Machine-learning estimates, not calculations

gallium(III) nitride (P6<sub>3</sub>mc), Zr<sub>i</sub> diffusion, wurtzite, +4 charge state by estimated r²SCAN -> migration barrier 1.74 eV